Output of a DFT surrogate for materials that may not exist.

Calculations on F_{Se} in trigonal AsKO6Se in P312, no. 149 with ML-r2SCAN with HSE06 band edges (remark: further charges may be stable) yield a transition level above valence band (0/-1) of 2.9 eV.

Calculations on N_{S} in orthorhombic Nb2PS10 in P21212, no. 18 with ML-r2SCAN+rVV10 with HSE06 band edges (remark: further charges may be stable) yield a transition level above valence band (0/-1) of 0.9 eV.

Calculations on Er_{Zr} in hexagonal K2O9Si3Zr in P63/m, no. 176 with ML-hybrid DFT (HSE06) (remark: further charges may be stable; 4f levels left out) yield a transition level above valence band (0/-1) of 1.0 eV.

Calculations on V_{B} in monoclinic BO4Ta in P2/c, no. 13 with ML-hybrid DFT (HSE06) (remark: further charges may be stable) yield a transition level above valence band (0/-1) of 1.7 eV.

With ML-hybrid DFT (HSE06), we obtain for W_{Nb} in triclinic KLi4NbO5 in P-1, no. 2 (remark: further charges may be stable) a transition level above valence band (0/-1) of 5.0 eV.

Calculations on N_{O} in monoclinic NaO3TiTl in C2/c, no. 15 with ML-hybrid DFT (HSE06) (remark: further charges may be stable) yield a transition level above valence band (0/-1) of 1.0 eV.

Calculations on F_{S} in orthorhombic digallium trisulfide in Imm2, no. 44 with ML-r2SCAN with HSE06 band edges (remark: further charges may be stable) yield a transition level above valence band (0/-1) of 1.6 eV.

With ML-r2SCAN with HSE06 band edges, we obtain for V_{Sc} in rhombohedral O12RhSc6 in R-3, no. 148 (remark: further charges may be stable) a transition level above valence band (0/-1) of 1.1 eV.